Estimated by a model fitted to DFT

Crystal; Functional; Remark; Ideal work of separation [J/m²]
VIr3(100) [Pm-3m] on a HfGe2(021) [Cmcm] substrate; ML-predicted r2SCAN+rVV10; -; 4.05
Pmmn Cu3Al(001) on P6/mmm LaCu2(0001); ML-predicted r2SCAN+rVV10; -; 2.81
Ni2In3(10-10) [P-3m1] on a LiNbO2(0001) [P6_3/mmc] substrate; ML-predicted r2SCAN+rVV10; this method failed a lab check: work of separation; 1.15
Ta(110) [Im-3m] on a La2SiO5(010) [P2_1/c] substrate; ML-predicted r2SCAN+rVV10; this method failed a lab check: work of separation; 1.28
Fe4N(100) [Pm-3m] on a LiAlSi(100) [F-43m] substrate; ML-predicted r2SCAN+rVV10; this method failed a lab check: work of separation; 3.27
Ag(001) on MoSi2(101) (molybdenum disilicide structure); ML-predicted r2SCAN+rVV10; this method has passed no lab check, and failed one on pairs that react; 2.37
P63/m Nb3S4(10-10) on I41md NbP(101); ML-predicted r2SCAN+rVV10; -; 1.78
Pnma Pd3B(010) on Fd-3m LaPt2(111); ML-predicted r2SCAN+rVV10; -; 3.44
ScGe(111) [Cmcm] on a MgPd(100) [Pm-3m] substrate; ML-predicted r2SCAN+rVV10; -; 2.7
Pt3Ge2(101) [Pnma] on a HfRu(111) [Pm-3m] substrate; ML-predicted r2SCAN+rVV10; -; 3.87
TiGa3(101) [I4/mmm] on a PbBr2(101) [Pnma] substrate; ML-predicted r2SCAN+rVV10; this method failed a lab check: work of separation; 0.75
Ta2C(01-11) [P-3m1] on a TiSb2(112) [I4/mcm] substrate; ML-predicted r2SCAN+rVV10; -; 2.8
P63/mmc CuS(0001) on P21/m PbTi3O7(001); ML-predicted r2SCAN+rVV10; this method failed a lab check: work of separation; 0.85
P6/mmm MgB2(10-11) on Fm-3m PbS(110); ML-predicted r2SCAN+rVV10; this method failed a lab check: work of separation; 1.49
MgB2(10-10) [P6/mmm] on an InN(0001)A [P6_3mc] substrate; ML-predicted r2SCAN+rVV10; this method failed a lab check: work of separation; 3.17
B13C2(0001) [R-3m] on a LaRu2(111) [Fd-3m] substrate; ML-predicted r2SCAN+rVV10; -; 4.82